ThN(100)/Ba4As2O(001) junction by ML-r²SCAN+rVV10 (remark: this method failed a lab check) => ideal work of separation (W_sep) 0.78 J/m2
Bi8Se3 (space group R-3m), (0001) surface by ML-r²SCAN+rVV10 => surface energy 0.25 J/m2
In0.0625Ga0.9375As0.5625Sb0.4375–HgCdS (Hg fraction 0.5) heterointerface on In0.375Al0.625As(110) by ML-HSE06 + spin-orbit coupling (remark: this method failed a lab check) => valence band discontinuity ΔE_v (positive if higher in the first layer) 1.24 eV
Bi2 Cd1 O6 Ti1 (space group #146) by ML-HSE => ε_inf 5.54
C26H48Cl2As2Pd (space group #1) by ML-r²SCAN+rVV10 => m_h 21.8 mₑ
Cu4 Fe1 Lu4 Mn3 O20 Sc4 (space group #1) by ML-r²SCAN+U => bulk modulus 155 GPa
Ag1 Mg3 Pt2 (space group #123), (001) face by ML-r²SCAN => vacuum work function 4.10 eV
Ag8 Sc3 Si6 Zn16 (space group #107) by ML-r²SCAN => heat of formation -0.14 eV per atom
Ni1 Rh1 Ti2 (space group #225) by ML-r²SCAN => estimated VBM–CBM gap 0.00 eV
Ti0.41Ge0.35Si0.24O2 glass by ML-r²SCAN with HSE06's shift (remark: a learned potential made the glass; this method failed a lab check) => estimated Tauc optical gap 4.61 eV
Sr3AsCl3 (space group Pm-3m) by ML-HSE => estimated VBM–CBM gap 2.39 eV
Si0.21875Ge0.6875Sn0.09375–AlGaAs (Al fraction 0.6875) heterointerface on Ge(110) by ML-HSE06 + spin-orbit coupling (remark: this method failed a lab check) => valence band discontinuity ΔE_v (positive if higher in the first layer) 1.03 eV
Zn(0001) on La-ended La2SiO5(010) (X1 oxyorthosilicate structure) by ML-r²SCAN+rVV10 with HSE06 band edges => φ_Bn 2.29 eV
amorphous Hf50Y28La22 oxide by ML-r²SCAN+rVV10 (remark: a learned potential made the glass) => formation energy -3.77 eV per atom
C7 Zr8 (space group #12), (100) face by ML-r²SCAN => surface energy 1.78 J/m2
amorphous In43Sn41Al16 oxide by ML-r²SCAN (remark: a learned potential made the glass) => low-frequency dielectric constant 14.6